## Ge2BiS (P21/m)
ML-r²SCAN+rVV10 results
interband ε2 at 1.25 eV: 15.8

## ScHfCu2Ge2 (R3c)
ML-r2SCAN meta-GGA results
interband ε2 at 1.25 eV: 16.0